Estimates, from a fitted model

For each compound: ML-estimated refractive index; ML-estimated Debye temperature [kelvin]; ML-estimated volume per atom [Å³]; ML-estimated Young's modulus [gigapascals]
NH4SrCl3: 1.66 275 15.5 30.2
Ir0.03Pt0.97O2: 3.40 389 10.9 218
Sr4Ca3GeCu3F24: 1.44 384 13.7 78
Na6Te2ClO8F: 1.56 332 15.0 53
Rb5.8Cs0.2Br4O: 1.59 141 37 20.0
Sr2MnSi2S6O: 2.07 302 23 57
YBi(PO4)2: 1.88 414 13.0 119
SeF6: 1.33 152 14.8 10.6
LiRb3SO5 [Cc, monoclinic]: 1.53 257 17.1 35.3
Tb2ZnSe4O12: 1.85 288 14.8 63
Mn0.9193Sn0.0587Fe0.016Mg0.006CO3: 1.78 504 10.5 112
MnFePd2O6: 3.28 430 10.6 177
ZnIF [P4/nmm]: 1.93 180 23 29.7
ZnIrF6: 1.67 240 12.7 42.5
La2BiCl9: 1.96 198 27 34.4
Sr0.02Ca0.98H2O2: 1.57 407 11.0 51
Cl6K2Pb: 1.75 152 29 15.7
LiLa3O5: 2.07 384 14.4 140
NiAg2GeO4: 2.11 242 13.0 57
Pr2Cu0.01Si0.99CN2O4: 1.95 395 13.7 114
Al2In2NiO7: 1.93 555 10.7 225
Bi3MoSe3Cl9: 2.47 154 28 25.1
PbZr0.32Ti0.68O3: 2.51 303 13.3 108
KSiB3Se7: 2.39 205 23 33.7